Machine-learning estimates for materials that may not exist:

Crystal & Space group & System & Theory & Remark & Result \\
\hline
MgSc2Se4 & P2/c & Va_{Se} & ML-DD-RSH-CAM & further charges may be stable & ε(+/0) − Ev 2.01 eV \\
Pd9MoMg2 & P4/mmm & - & ML-r²SCAN & - & plasma frequency 3.22 eV \\
HgCsF4 & C2/c & - & ML-r2SCAN+rVV10 & - & hole mass 7.1 mₑ \\
KAlSe2O8 & P-3 & at 300 K & ML-r²SCAN & - & isotopically pure lattice thermal conductivity 1.87 W/m·K \\
VNiTe4 & C2/m & (20-3) surface & ML-r²SCAN & - & E_vac − EF 4.97 eV \\
Fe3In9MgB2O22 & P1 & (110) surface & ML-r²SCAN & - & ionisation energy 5.56 eV \\
Nb4SeC2 & Cmcm & - & ML-r²SCAN & - & compression modulus 214 GPa \\
Li2GeSe3 & Cmc2_1 & - & ML-r2SCAN+rVV10 & - & hole mass 1.07 mₑ \\
potassium hexabromostannate (K2SnBr6) & Fm-3m & - & ML-r2SCAN+rVV10 & - & hole mass 1.43 mₑ \\
ZnLaPO & R-3m & at 300 K & ML-r²SCAN & - & isotopically pure lattice thermal conductivity 8.9 W/m·K \\
NpSc3O4N4 & P4mm & - & ML-r²SCAN & - & hole mass 4.3 mₑ \\
Al7Fe2Si2 & P2_1/c & - & ML-r²SCAN & - & plasma frequency 2.65 eV \\
RbCO2Br5 & P2_1/c & - & ML-HSE06 & - & clamped-ion dielectric permittivity ε(∞) 3.02 \\
Am2BaCs2O7 & I4/mmm & - & ML-r²SCAN & - & electron effective mass 6.3 mₑ \\
Al5Cu2Rh3 & R-3m & - & ML-r²SCAN & - & plasma frequency 5.58 eV \\
BaHCl(101)/AgGaTe2(110) interface & - & - & ML-r2SCAN+rVV10 with HSE06 band edges & - & valence band offset Ev(film) − Ev(substrate) -2.14 eV \\
yttrium pyrosilicate (Y2Si2O7) & P2_1/c & Au_{Si} & ML-HSE06 & further charges may be stable & ε(0/-) − Ev 2.44 eV \\
Th3N3ClF2 & R-3m & (0001) surface & ML-r2SCAN+rVV10 & - & surface energy 0.19 J/m^2 \\
amorphous Si70B13Al9Sb8 oxide & - & - & ML-r2SCAN+rVV10 & a learned potential made the glass & formation energy per atom (E_form) -2.80 eV per atom \\
Fe(110) in contact with SrF2(110) & - & - & ML-r2SCAN+rVV10 & this method failed a lab check & W_sep 0.61 J/m^2 \\
AgZn2Al2 & R-3m & - & ML-r²SCAN & - & compression modulus 96 GPa \\
Ti2GaC & P63/mmc & (0001) surface & ML-r²SCAN & - & surface energy 2.24 J/m^2 \\
BaZnF4(110)/ScPO4(110) interface & - & - & ML-r2SCAN+rVV10 with HSE06 band edges & - & valence band offset Ev(film) − Ev(substrate) -0.67 eV \\
amorphous Nb0.6P0.4O2.5 deposited on GaN & - & - & ML-r2SCAN with hybrid band edges & a learned potential made the glass; this method failed a lab check & electron injection barrier 1.25 eV \\
KF(100)/BaNb2O6(021) stack, coincidence cell 2 & - & - & ML-r2SCAN+rVV10 & this method failed a lab check & W_sep 0.50 J/m^2 \\
a-Te-Ge-Ga (27 at.% Ge and 4 at.% Ga, balance Te) & - & - & ML-HSE06 & a learned potential made the glass & predicted band gap Eg excluding band-tail states 1.24 eV \\
NiCa & Fd-3m & - & ML-r²SCAN & - & ρ(300 K) 17.9 μΩ-cm \\
Nb4Zr4Mg3C2 & Cm & - & ML-r²SCAN & - & ρ(300 K) 71 μΩ-cm \\
MnAs on 4H-SiC(0001) & - & - & ML-r2SCAN with HSE06 band edges & this method failed a lab check & φBn 1.12 eV \\
Cu2ZnGeTe4 & I-42m & - & ML-r2SCAN+rVV10, quasi-harmonic to first order & - & r²SCAN orientation-averaged coefficient of linear thermal expansion at 300 K 9.5 ppm/K \\
Zn2SrNaF7 & Imma & - & ML-r²SCAN & - & formation enthalpy -3.11 eV per atom \\
InBi4Se7 & P-3m1 & - & ML-r2SCAN+rVV10, from the Fermi surface & - & direction-averaged plasma frequency 1.48 eV \\